Approximate values: calculated results with some random noise added.

With the approximate r²SCAN functional, the segregation energy at the deepest site for the Sr impurity in W at T = 850 K works out to about -3.63 eV.
The short answer is that the approximate HSE binding energy (positive if they attract) (between neutral defects) for the Sn-As pair (Sn_{Ga}–As_{Ga}) in zincblende gallium arsenide (F-43m) is 0.53 eV.
The binding energy (positive if they attract) (between neutral defects) obtained with approximate HSE for the vacancy-Nb pair (Va_{O}–Nb_{Ti}) in anatase (titanium dioxide) is -0.2 eV.
This section concerns the H-vacancy pair (H_{i}–Va_{Ge}) in α-quartz germanium dioxide (P3121) (remark: v_Ge–H_i(-3) may not be converged; v_Ge–H_i can rearrange into a lower defect), whose transition level below conduction band (-1/-3) in approximate HSE is 1.46 eV.
Property: binding energy (positive if they attract) (Pt_Si(0) + O_i(0) → Pt_Si–O_i(0)); system: the O-Pt pair (O_{i}–Pt_{Si}) in diamond cubic silicon (Fd-3m); approximate r²SCAN value: about 1.0 eV.
In approximate r²SCAN, the migration barrier (in all three dimensions) associated with diffusion of interstitial Ge in zincblende zinc sulfide (charge state 0) is 0.9 eV.
The approximate HSE value of the metastable transition level above valence band (+5/+4) for F on O's site next to N on O's site in HfSiO4 (I41/amd) (remark: F_O–N_O(+5) may not be converged; the host may rearrange around F_O–N_O(+5)) is 1.0 eV.
If you need the conduction offset (film less substrate) for a cubic Na2Se(110)/tetragonal Cu2ZnSiTe4(110) junction, approximate r2SCAN+rVV10 with HSE06 band edges gives 1.1 eV.
The short answer is that the approximate r²SCAN transition level above valence band (+2/+1) for the Ti-La pair (Ti_{Zr}–La_{Zr}) in monoclinic zirconia (remark: the host may rearrange around La_Zr–Ti_Zr(+1); the host may rearrange around La_Zr–Ti_Zr(+2)) is -1.14 eV.
Approximate r²SCAN segregation energy (from the interior of Si) for F_i at the Ge/Si(001) heterointerface (incorporated dose: 0.84x10^14 at/cm2): -0.33 eV.
What does approximate HSE give for the binding energy (positive if they attract) (Fermi level at mid-gap) of the H-Cl pair (H_{i}–Cl_{Te}) in zinc telluride (ZnTe) (F-43m)? about 0.97 eV.
According to approximate HSE, the binding energy (positive if they attract) (N_O(+4) + H_i(+1) → N_O–H_i(+5)) for the H-N pair (H_{i}–N_{O}) in beta-gallium oxide (C2/m) (remark: N_O–H_i(+5) may not be converged) equals about -1.4 eV.
The table lists the approximate HSE binding energy (positive if they attract) (between neutral defects) for an As-vacancy complex (Va_{C}–As_{C}) in cubic diamond (carbon) as about 10.1 eV.
In the case of an α-Bi2Ti4O11(100)/trigonal Ge2Sb2Te5(0001) junction, the valence offset (film less substrate) from approximate r2SCAN+rVV10 with HSE06 band edges is about -2.16 eV.
